Machine-learning estimates, not calculations

1. monoclinic zirconium(IV) oxide (P21/c), F on the O site neighboring a native O interstitial (F_O–O_i): ML-predicted HSE06 E_bind (positive means attraction) for F_O• + O_i• → (F_O–O_i)•• -0.15 eV
2. monoclinic hafnium(IV) oxide, As on the Hf site neighboring W on the Hf site (As_Hf–W_Hf): ML-estimated HSE06 E_bind (positive means attraction) for Fermi level in the middle of the gap 0.12 eV
3. diamond-cubic elemental silicon (Fd-3m), vacancy-assisted diffusion of substitutional Ti on Si sites, charge state +2: ML-estimated HSE06 migration barrier 1.81 eV
4. wurtzite gallium mononitride, Ge on the Ga site neighboring a Co interstitial defect (Ge_Ga–Co_i): ML-estimated HSE06 (remark: shallow levels aren't counted) trap level Et − Ev (2+/0) 3.11 eV
5. β-carborundum, N on the C site neighboring a Mn interstitial defect (N_C–Mn_i): ML-estimated HSE06 (remark: shallow levels aren't counted) trap level Et − Ev (2+/+) 1.13 eV
6. anatase titanium(IV) oxide, Mg on the Ti site neighboring a Ni interstitial defect (Mg_Ti–Ni_i): surrogate HSE06 (remark: shallow levels aren't counted) trap level Et − Ev (2+/0) 0.98 eV
7. zinc-blende indium monophosphide (F-43m), O on the P site neighboring a Cl interstitial defect (O_P–Cl_i): estimated HSE06 E_bind (positive means attraction) for O_P• + Cl_i• → (O_P–Cl_i)•• 0.44 eV
8. 2H-aluminium nitride, N vacancy neighboring a Na interstitial defect (V_N–Na_i): ML-predicted HSE06 (remark: shallow levels aren't counted) trap level Et − Ev (0/−) 4.67 eV
9. HfZrO4 (Pc), vacancy of Hf next to a vacancy of Hf, an ordered alloy: ML-estimated HSE06 (remark: shallow levels aren't counted) trap level Et − Ev (6−/8−) 2.57 eV
10. beta-gallium sesquioxide, Ag on the Ga site neighboring a Na interstitial defect (Ag_Ga–Na_i): ML-estimated HSE06 E_bind (positive means attraction) for Ag_Ga′ + Na_i• → (Ag_Ga–Na_i)× 0.81 eV
11. wurtzite ZnO (P63mc), S on O's site next to interstitial N: surrogate HSE06 E_bind (positive means attraction) for S_O× + N_i•• → (S_O–N_i)•• 0.29 eV
12. zircon-type hafnium(IV) silicate (I41/amd), vacancy-assisted diffusion of substitutional Te on O sites, charge state 0: ML-HSE06 migration barrier 4.46 eV
13. low quartz (silicon(IV) oxide), Be on the Si site neighboring a Li interstitial defect (Be_Si–Li_i): ML-HSE06 (remark: shallow levels aren't counted) trap level Et − Ev (+/0) 0.83 eV